Estimates, from a fitted model

Table. ML-estimated lattice parameter a [ångströms].
Ag0.75Cu1.32Zn1.06Ge0.86Si0.1Se4 (space group I-4): 5.71
Ta0.1425V0.0075Ti0.84Cr2.01 (space group Fd-3m): 7.4
cubic PrRh2O20 (space group #227): 11.9
hexagonal InScI3 (space group #194): 8.3
NaMnC3As3 (space group R-3): 7.4
rhombohedral Rb2LiInCl6 (space group #166): 8.1
Cd3P0.25As1.75 (space group P42/nmc): 10.0
tetragonal PPt2 (space group #140): 5.48
cubic Ba0.4Zn1.6MnWO6 (space group #225): 7.6
cubic GaBiNiO4 (space group #227): 8.8
rhombohedral InAlMgSe4 (space group #166): 4.37
tetragonal KBaSb (space group #129): 7.5
tetragonal PrFe0.6Ru0.4AsO (space group #129): 4.02
cubic Cr3Pb (space group #223): 5.32
Sr4MgGe (space group F-43m): 11.8
hexagonal Ta2.5Tc0.5 (space group #194): 3.65
tetragonal Ba0.74Sr0.26MoO4 (space group #88): 5.59
cubic Cu0.99Te0.01 (space group #225): 5.31
tetragonal CeNbGe (space group #129): 4.18
BaZn2N2 (space group P-3m1): 3.82
cubic V3.8Ge0.2 (space group #223): 5.58
hexagonal YbSc0.06V5.94Ga6 (space group #191): 7.5
tetragonal Ba0.25Ca0.75MnAsF (space group #129): 4.16
tetragonal Sr4In2Te2S5 (space group #127): 8.9